Values estimated by a neural network for known or invented materials (not first-principles results)

With ML-r2SCAN meta-GGA, we obtain for ordered Na0.5Li0.5O (#12) a K0 of 63 GPa.